Estimates for ideal, clean interfaces

At the ML-r²SCAN+rVV10 level, tetragonal CuAu(001) on a hexagonal C(0001) substrate shows an interface separation energy of 0.78 J m-2.

According to ML-r²SCAN+rVV10, AlB2-type ThNi$_{2}$(10$\bar{1}$0) on a cubic CoSi(100) substrate has an interface separation energy of 3.85 J m-2.